Surrogate-model predictions for materials that may not exist.

Y<sub>3</sub>LuSe<sub>3</sub>SO<sub>2</sub> (P3m1) / ML-r2SCAN+rVV10 / hole mass 0.74 m_e
CsCd<sub>2</sub>F<sub>5</sub>·2H<sub>2</sub>O (Immm) / ML-r2SCAN+rVV10 / hole mass 3.8 m_e
Ba<sub>6</sub>Co<sub>4</sub>O<sub>13</sub> (C2/m) / ML-r2SCAN+U / hole mass 7.4 m_e
FeAmMoO6 (P-31c) / ML-r2SCAN+U / hole mass 4.2 m_e
LaLuMg<sub>4</sub>Sc<sub>2</sub>O<sub>10</sub> (P-1) / ML-r2SCAN / hole mass 2.34 m_e
Sn14F15BrO2 (P21) / ML-r2SCAN+rVV10 / hole mass 2.45 m_e
RuAsP (Pmn21) / ML-r2SCAN / hole mass 0.65 m_e
Mn8SnBi7F41 (P-1) / ML-r2SCAN+U / hole mass 27.3 m_e
Er<sub>2</sub>(SO<sub>3</sub>)<sub>2</sub>(SO<sub>4</sub>)·2H<sub>2</sub>O (C2/c) / ML-r2SCAN / hole mass 7.7 m_e
Sc6Sn3As4S18 (Fd-3m) / ML-r2SCAN+rVV10 / hole mass 1.35 m_e
FrSr4B3O9 (No. 12) / ML-r2SCAN / hole mass 6.2 m_e
TaSbO<sub>5</sub> (Pc) / ML-r2SCAN / hole mass 3.3 m_e
AgNbWO6 (P-31c) / ML-r2SCAN+U / hole mass 1.28 m_e
Cs<sub>4</sub>TlCl<sub>5</sub> (I4/m) / ML-r2SCAN+rVV10 / hole mass 1.48 m_e
K<sub>5</sub>CuO<sub>2</sub>F<sub>2</sub> (Pbam) / ML-r2SCAN+rVV10 / hole mass 12.3 m_e
BaGeTe2 (No. 26) / ML-r2SCAN+rVV10 / hole mass 0.77 m_e
Ca2HgCdSe4 (I-42m) / ML-r2SCAN / hole mass 1.67 m_e
CaN<sub>2</sub>ClF<sub>5</sub> (Cmc2<sub>1</sub>) / ML-r2SCAN+rVV10 / hole mass 8.0 m_e
CsRbPdBr<sub>4</sub> (Pmmm) / ML-r2SCAN+rVV10 / hole mass 4.8 m_e
C<sub>6</sub>H<sub>9</sub>NO<sub>6</sub> (Cc) / ML-r2SCAN+rVV10 / hole mass 9.8 m_e
RbPtPaSe<sub>3</sub> (Cmcm) / ML-r2SCAN+rVV10 / hole mass 1.45 m_e
CsFrCoBr<sub>4</sub> (P2<sub>1</sub>/m) / ML-r2SCAN+U+rVV10 / hole mass 5.0 m_e
BaAl<sub>2</sub>S<sub>4</sub> (P3m1) / ML-r2SCAN / hole mass 1.53 m_e
Sr<sub>3</sub>Mn<sub>2</sub>In<sub>2</sub>Co<sub>2</sub>Sb<sub>2</sub>O<sub>14</sub> (Imma) / ML-r2SCAN / hole mass 3.4 m_e